A fitted model's guesses (not calculations).

With ML-r²SCAN+rVV10 shifted to the HSE06 gap, we obtain for Tl₂ZrBrCl₅ [I4mm] a Δn (long-wavelength limit) of 0.0166.

With ML-r²SCAN+U+rVV10 shifted to the HSE06 gap, we obtain for Cs3RbFe2Cu2Cl12 [P-1] a Δn (long-wavelength limit) of 0.153.